# Output of a DFT surrogate for known or invented materials

Compound	Theory	Remark	Work of separation [J/m²]
Rh(111)–Mo-terminated SrMoO₃(001) interface	ML-r²SCAN+rVV10	this method failed a lab check	2.69
Sn(100)–Si-terminated Mo₅Si₃(110) interface	ML-r²SCAN+rVV10	this method failed a lab check	1.54
CuAu(101)–B-terminated HfB₂(0001) interface	ML-r²SCAN+rVV10	this method failed a lab check	3.29
CoAl(110)–Ti₂N(110) interface	ML-r²SCAN+rVV10	this method failed a lab check	3.21
Al₃Sc(111)–HfGeO₄(112) interface	ML-r²SCAN+rVV10	this method failed a lab check	2.10
CuPd(110)–C49-type TiSi₂(010) interface	ML-r²SCAN+rVV10	this method failed a lab check	3.67
Al(111) on MoB(110) (α-MoB structure)	ML-r²SCAN+rVV10	this method failed a lab check	3.00
Ag(001)–CuAlO₂(011̄2) interface	ML-r²SCAN+rVV10	this method failed a lab check	0.91